Estimates, from a fitted model

# ML-estimated atomic volume [Å³]; ML-estimated Debye temperature [kelvins]; ML-estimated enthalpy of formation [eV per atom]; ML-estimated elastic modulus [GPa]; ML-estimated melting temperature T_m [K]
Ni₂Pb₄Ge₃SO₁₅ is 13.97 292 -1.55 78 1298
B₀.₉₄P₀.₀₆ is 7.88 1248 -0.19 432 2199
ZrWMo is 18.28 333 -0.05 212 2590
Rb6NaBiO6 is 21.1 216 -1.44 41.3 947
Co₂B₂C₁₀Cl₂O₁₁ (space group C2/c) is 16.77 299 -0.91 29.4 794
CoH₅C₃N₂Cl₃ is 13.43 265 -0.35 22.4 512
Pr₄Cl₂O₉ is 16.10 311 -2.54 87 1562
Ru₂₆Sn₃As₂ is 14.45 367 0.00 284 1893